A fitted model's guesses for known or invented materials.

ML-HSE06 run on K2CaSi2O5(CO3) in P6_322, #182, V_O (remark: further charges may be stable) finished: trap level Et − Ev (1+/0) = 2.4 eV